Estimates, from a fitted model

# ML-estimated refractive index; ML-estimated maximum zone-centre phonon frequency [cm⁻¹]; ML-estimated melting point [K]; ML-estimated formation enthalpy [eV/atom]; ML-estimated bulk modulus [GPa]
DyTa4HO12: 2.17, 1300, 1897, -3.09, 176
Sb0.3Nb0.7FeO4: 2.45, 820, 1644, -2.18, 206
Tb6YC3F9: 2.20, 660, 1803, -3.20, 106
Zn0.986Te0.7172Se0.0378Sb0.259: 3.01, 200, 1358, -0.48, 51
ZnY0.16Sc1.84S4: 2.50, 380, 1732, -1.85, 83
CaSi2Ag2S6: 2.32, 580, 1131, -0.95, 45.0
LiPHCO5: 1.54, 2800, 693, -1.97, 35.3
RbCPO5 (space group Pna21, no. 33): 1.53, 1600, 951, -2.19, 39.9
Fe2H2Ir2Cl2O11: 2.22, 1700, 850, -0.99, 53
In1.99C0.01O3 (space group Ia-3, no. 206): 2.06, 670, 2116, -1.91, 186
CuMg3Sr2H12: 2.07, 1700, 933, -0.34, 43.5
K1.2Rb0.8NaTiF6: 1.40, 560, 1070, -3.35, 39.4
Ca7BBr3O7: 1.77, 990, 1742, -3.13, 65
PbMgSb2O6 (space group R-3c, no. 167): 2.18, 740, 1340, -1.79, 96
Cs0.4K0.6SCN: 1.67, 2100, 491, -0.47, 12.9
lutetium iron garnet (Fe5Lu3O12): 2.21, 740, 1917, -2.55, 163